ML-HSE06 gives the (42-3) surface of Ba2Be4GaSiP5 (space group C2/m) (from the bulk band edges) an E_vac − E_VBM of 3.8 eV.

ML-HSE06 predicts that a (010) slab of K₄Au₂BiAs (space group Amm2, No. 38) (from the bulk band edges) has an E_vac − E_VBM of 2.5 eV.

ML-r²SCAN predicts that the (011) surface of Nd4Cu6MnS10 (space group P-1) (from the bulk band edges) (remark: 4f levels left out) has an E_vac − E_VBM of 5.0 eV.

ML-HSE06 predicts that a (110) slab of B₂SbP (space group I4̄2d, No. 122) (from the bulk band edges) has an E_vac − E_VBM of 5.2 eV.

ML-r²SCAN gives a (110) slab of Na₂AgPS₄ (space group P2₁, No. 4) (from the bulk band edges) an E_vac − E_VBM of 4.9 eV.

ML-r²SCAN predicts that the (001) surface of Ca3Ni3Mo3O13 (space group P-1) (from the bulk band edges) has an E_vac − E_VBM of 4.0 eV.

ML-HSE06 gives the (10-1) surface of TiS2 (space group P21/c) (from the bulk band edges) an E_vac − E_VBM of 6.5 eV.

ML-HSE06 gives the (11-26) surface of Ca4CoO6 (space group R-3c) (from the bulk band edges) an E_vac − E_VBM of 5.0 eV.

ML-r²SCAN+rVV10 gives a (110) slab of CdBeTe₂ (space group Pmc2₁, No. 26) (from the bulk band edges) an E_vac − E_VBM of 5.3 eV.

ML-r²SCAN gives a (11̄0) slab of Ca₂AlGaN₂O₂ (space group P1, No. 1) (from the bulk band edges) an E_vac − E_VBM of 4.1 eV.

ML-HSE06 predicts that the (110) surface of Na2WCl6 (space group C2/m) (from the bulk band edges) has an E_vac − E_VBM of 6.6 eV.

ML-r²SCAN gives the (010) surface of Ga3AsS3 (space group Cm) (from the bulk band edges) an E_vac − E_VBM of 5.7 eV.

ML-r²SCAN gives a (101̄4) slab of Mg₃PN (space group R3̄c, No. 167) (from the bulk band edges) an E_vac − E_VBM of 3.9 eV.

ML-r²SCAN gives a (001) slab of Cs₂MoO₄ (space group Cmcm, No. 63) (from the bulk band edges) an E_vac − E_VBM of 6.4 eV.

ML-HSE06 predicts that a (110) slab of ordered Zn₀.₂Hg₀.₈S (space group I4̄m2, No. 119) (from the bulk band edges) has an E_vac − E_VBM of 6.2 eV.

ML-HSE06 predicts that a (112̄0) slab of La₆ReO₁₂ (space group R3̄, No. 148) (from the bulk band edges) has an E_vac − E_VBM of 2.9 eV.

ML-HSE06 predicts that the (20-1) surface of YTeSe (space group C2/m) (from the bulk band edges) has an E_vac − E_VBM of 5.6 eV.

ML-HSE06 predicts that a (110) slab of Cd₄B₆O₁₂Te (space group I4̄3m, No. 217) (from the bulk band edges) has an E_vac − E_VBM of 7.7 eV.

ML-HSE06 predicts that a (112̄6) slab of SrHfS₃ (space group R3c, No. 161) (from the bulk band edges) has an E_vac − E_VBM of 6.5 eV.

ML-HSE06 gives the (100) surface of TlIr(PO4)2 (space group C2/m) (from the bulk band edges) an E_vac − E_VBM of 7.9 eV.

ML-r²SCAN+rVV10 gives a (101̄1) slab of Dy₆H₈S₅ (space group R3̄m, No. 166) (from the bulk band edges) (remark: 4f levels left out) an E_vac − E_VBM of 5.2 eV.

ML-HSE06 gives a (111̄) slab of Li₂FeO₃ (space group C2/c, No. 15) (from the bulk band edges) an E_vac − E_VBM of 6.2 eV.

ML-HSE06 predicts that the (01-12) surface of Ba2Pd3O8 (space group R-3m) (from the bulk band edges) has an E_vac − E_VBM of 5.2 eV.

ML-r²SCAN+rVV10 predicts that the (20-21) surface of Y6MnSi2S14 (space group P3) (from the bulk band edges) has an E_vac − E_VBM of 5.4 eV.

ML-r²SCAN predicts that a (101̄1) slab of CaSn₂P₂O₈ (space group R3̄m, No. 166) (from the bulk band edges) has an E_vac − E_VBM of 6.0 eV.

ML-HSE06 gives a (21̄1̄2) slab of NaBaMoF₆ (space group P312, No. 149) (from the bulk band edges) an E_vac − E_VBM of 5.6 eV.

ML-r²SCAN gives a (010) slab of NiFe₂O₄ (space group Cm, No. 8) (from the bulk band edges) an E_vac − E_VBM of 5.7 eV.

ML-r²SCAN+rVV10 predicts that a (010) slab of ordered GeTe₀.₂₅S₀.₇₅ (space group Pmn2₁, No. 31) (from the bulk band edges) has an E_vac − E_VBM of 4.7 eV.

ML-HSE06 gives a (0001) slab of Ba₂ZnMoO₆ (space group R3̄m, No. 166) (from the bulk band edges) an E_vac − E_VBM of 5.4 eV.

ML-r²SCAN+rVV10 gives a (100) slab of NaAlBr₄ (space group C2/m, No. 12) (from the bulk band edges) an E_vac − E_VBM of 7.3 eV.

ML-HSE06 gives a (010) slab of Na₃HoCl₆ (space group P2₁/c, No. 14) (from the bulk band edges) (remark: 4f levels left out) an E_vac − E_VBM of 8.8 eV.

ML-HSE06 gives the (112) surface of CsSbClF3 (space group I-42m) (from the bulk band edges) an E_vac − E_VBM of 6.7 eV.